Machine-learning estimates

With ML-r2SCAN+rVV10, we obtain for Tl₂PtI₅ (thallium platinum iodide) in Cmmm, no. 65 an interband contribution to ε_2 at 0.75 eV of 0.52.

Calculations on Zn₃MoO₆ (zinc molybdenum oxide) in R3, no. 146 with ML-r2SCAN yield a hole effective mass in the ab plane of 1.70 m0.

With ML-r2SCAN+rVV10 shifted to the HSE06 gap, we obtain for Au₈Cl₂H₂₀MnN₂O₃ in P1̄, no. 2 a birefringence at 589 nm of 0.38.

With ML-r2SCAN, we obtain for BaTa₂O₆ (barium tantalum oxide) in P3̄1m, no. 162 (at a temperature of 300 K) a 50% thermal conductivity accumulation frequency of 53.5 cm^-1.

With ML-r2SCAN+rVV10, we obtain for NaLaI₅ (sodium lanthanum iodide) in P4̄, no. 81 a vibrational free energy at 600 K of -282 meV/atom.

Calculations on the La-Hf-Ti-Zn compound LaHf₂Ti₃Zn₃ in Amm2, no. 38 with ML-r2SCAN yield a smallest eigenvalue of the unscreened plasma frequency tensor of 1.55 eV.

With ML-r2SCAN, we obtain for B₃Fe₈InP₈Y₈ in C2/m, no. 12 a largest local moment of 2.11 μB.

Calculations on PaTaO₅ (protactinium tantalum oxide) in C2/c, no. 15 with ML-r2SCAN+rVV10 yield an estimated direct band gap of 3.21 eV.

With ML-r2SCAN+rVV10 and r2SCAN, we obtain for BeF₃H₄N in P2₁/c, no. 14 a vibrational frequency with the highest IR intensity of 3413 cm^-1.

With ML-r2SCAN, we obtain for TiMnIrGe (titanium manganese iridium germanide) in F4̄3m, no. 216 a max. piezo charge constant d (shear mode) of 4.0 pC/N.

Calculations on Ca₂Ge₃HfInZn in I4mm, no. 107 with ML-r2SCAN yield a reflectance at the local minimum of the reflection spectrum of 46.5 %.

With ML-r2SCAN, we obtain for Na4Ti3S14 in C2/c an estimated direct-gap volume deformation potential a_V of 0.75 eV.

With ML-PBEsol, we obtain for Fr₂O₃ (francium oxide) in Pcca, no. 54 a ρ_calc of 6.89 g cm⁻³.

With ML-r2SCAN, we obtain for the La-Zn-Au compound LaZnAu₂ in P6₃/mmc, no. 194 a bare intraband plasma frequency ħω_p of 4.92 eV.

Calculations on the interface of Al₀.₇₅Ga₀.₂₅As₀.₃₇₅Sb₀.₆₂₅ with AlSb on a (001) ZnTe substrate with ML-HSE06 + SOC yield an estimated band gap of AlSb of 1.39 eV.

Calculations on O8Co2Ru in C2/m with ML-r2SCAN yield an ω_p,max of 1.74 eV.

With ML-r2SCAN, we obtain for the Ca-Mg-Ni-Au compound Ca₅Mg₅Ni₆Au₆ in C2/m, no. 12 an optical reflectivity R at 633 nm of 61.7 %.

With ML-r2SCAN, we obtain for Zr₁₀Al₄RuO₇ (zirconium aluminum ruthenium oxide) in I4̄m2, no. 119 a resistivity–mean free path product (ρλ) of 32.9 ×10⁻¹⁶ Ω m².

With ML-r2SCAN, we obtain for CaRu2InO in P4/mmm an elastic stiffness C12 of 106 GPa.

Calculations on Rb4HCl3O4 in R-3 with ML-r2SCAN+rVV10 shifted to the HSE06 gap yield a refractive index n (λ → ∞) of 1.568.

Calculations on Pr₃Au₄Si₂ (praseodymium gold silicide) in C2/m, no. 12 with ML-r2SCAN yield a smallest eigenvalue of the unscreened plasma frequency tensor of 2.14 eV.

Calculations on the Ba-Pt-Ga-Sn compound Ba₂Pt₄Ga₃Sn in P4̄m2, no. 115 with ML-r2SCAN yield a bare intraband plasma frequency ħω_p of 4.23 eV.

Calculations on Br₂Cl₂CoFr in P2/m, no. 10 with ML-r2SCAN yield a min(E_non-FM) − E_FM of -22 meV per magnetic atom.

Calculations on the La-Ir-Ag compound La₂IrAg in P4/mmm, no. 123 with ML-r2SCAN yield a bandwidth of hyperbolic dispersion of 0.000 eV.